Approximate values from a learned model for known or invented materials (not simulated directly).

body-centered cubic Ru, isolated Ga solute atom; ML-r2SCAN meta-GGA; heat of solution with respect to the pure elemental solute -0.50 eV
Th (No. 194), isolated Ir solute atom; ML-r2SCAN meta-GGA; heat of solution with respect to the pure elemental solute -0.77 eV
face-centered cubic Pt, isolated Al solute atom; ML-r2SCAN meta-GGA; heat of solution with respect to the pure elemental solute -2.96 eV
P (No. 166), isolated In solute atom; ML-r²SCAN+rVV10; heat of solution with respect to the pure elemental solute 0.95 eV